Surrogate-model predictions:

Within ML-r²SCAN, TiPt4Zn3 [Pmma] is found to have a formation energy per atom including spin-orbit coupling of -0.7 eV per atom. Al4Pr2S9Sn3 [P2_1/c, monoclinic] was studied in ML-r²SCAN, where its formation energy per atom including spin-orbit coupling equals -1.3 eV per atom. CaNdCsTeS2 [Cmcm] was studied in ML-r2SCAN+rVV10, where its formation energy per atom including spin-orbit coupling equals -2.0 eV per atom. LuNiGa [P-62m] was studied in ML-r²SCAN, where its formation energy per atom including spin-orbit coupling equals -0.7 eV per atom.